Surrogate-model predictions

B4 ZnO, complex of Al substituting for Zn and the Fe_i defect at nearest-neighbour separation
functional: surrogate HSE06
binding energy (positive if they attract) (between neutral defects): -0.11 eV

alpha-Al2O3 (R-3c), O_i defect adjacent to Cl at a site normally held by O
functional: ML-estimated HSE06
complex binding energy, Cl_O(+1) + O_i(0) → Cl_O–O_i(+1): 0.4 eV